Neural-network predictions for known or invented materials (not calculations).

According to ML-r²SCAN, amorphous Al35Si32Sc25Y8 oxynitride with 6% N (remark: a learned potential made the glass) has an estimated energy gap including band tails of 3.81 eV.
At the ML-r²SCAN level, amorphous As oxynitride with 37% N (remark: a learned potential made the glass) shows an estimated energy gap including band tails of 2.32 eV.
At the ML-r²SCAN level, glassy Si<sub>0.94</sub>Sc<sub>0.06</sub>O<sub>1.05</sub>N<sub>0.62</sub> (remark: a learned potential made the glass) shows an estimated energy gap including band tails of 3.21 eV.
At the ML-r2SCAN+D3 level, glassy As<sub>66</sub>Se<sub>11</sub>S<sub>23</sub> (at.%) (remark: a learned potential made the glass) shows an estimated E<sub>gap</sub> (excl. tail states) of 1.56 eV.
According to ML-HSE, glassy Al<sub>2</sub>O<sub>3</sub>–SiO<sub>2</sub>–Ta<sub>2</sub>O<sub>5</sub> (35.5 mol% Al<sub>2</sub>O<sub>3</sub>, 58.2 mol% SiO<sub>2</sub>, 6.4 mol% Ta<sub>2</sub>O<sub>5</sub>) (remark: a learned potential made the glass) has an estimated energy gap including band tails of 5.30 eV.
At the ML-HSE level, amorphous La56Ta26Si18 oxide (remark: a learned potential made the glass) shows an estimated energy gap including band tails of 5.23 eV.
At the ML-HSE level, amorphous Al58Si35Mg7 oxide (remark: a learned potential made the glass) shows an estimated energy gap including band tails of 5.47 eV.
At the ML-r²SCAN level, glassy SiO<sub>2</sub>–MgO (88 mol% SiO<sub>2</sub>, 12 mol% MgO) (remark: a learned potential made the glass) shows an estimated energy gap including band tails of 4.74 eV.
According to ML-HSE, glassy As<sub>63</sub>Te<sub>37</sub> (at.%) (remark: a learned potential made the glass) has an estimated E<sub>gap</sub> (excl. tail states) of 1.40 eV.
According to ML-HSE, amorphous Si81La19 oxynitride with 38% N (remark: a learned potential made the glass) has an estimated energy gap including band tails of 4.40 eV.
At the ML-r²SCAN level, amorphous La39Al39Si22 oxide (remark: a learned potential made the glass) shows an estimated energy gap including band tails of 4.31 eV.
At the ML-HSE level, glassy SiO<sub>2</sub>–Al<sub>2</sub>O<sub>3</sub>–SrO (55 mol% SiO<sub>2</sub>, 25 mol% Al<sub>2</sub>O<sub>3</sub>, 20 mol% SrO) (remark: a learned potential made the glass) shows an estimated energy gap including band tails of 5.49 eV.
According to ML-r²SCAN, glassy Al<sub>0.57</sub>Si<sub>0.43</sub>O<sub>1.52</sub>N<sub>0.13</sub> (remark: a learned potential made the glass) has an estimated energy gap including band tails of 3.85 eV.
At the ML-r²SCAN level, glassy Al<sub>0.66</sub>Si<sub>0.34</sub>O<sub>1.15</sub>N<sub>0.34</sub> (remark: a learned potential made the glass) shows an estimated energy gap including band tails of 3.47 eV.
According to ML-r2SCAN+D3, glassy Ge<sub>5</sub>Si<sub>10</sub>Se<sub>53</sub>S<sub>32</sub> (at.%) (remark: a learned potential made the glass) has an estimated E<sub>gap</sub> (excl. tail states) of 1.99 eV.
According to ML-r²SCAN, glassy Si<sub>0.68</sub>Al<sub>0.32</sub>O<sub>1.32</sub>N<sub>0.35</sub> (remark: a learned potential made the glass) has an estimated energy gap including band tails of 3.89 eV.